# Machine-learning estimates for materials that may not exist

TiGa2BaN4 (#152) / ML-r²SCAN (remark: without LO-TO splitting) / top zone-centre optical mode: 809 cm-1
SrRu (C2/m) / ML-r²SCAN (remark: without LO-TO splitting) / top zone-centre optical mode: 256 cm-1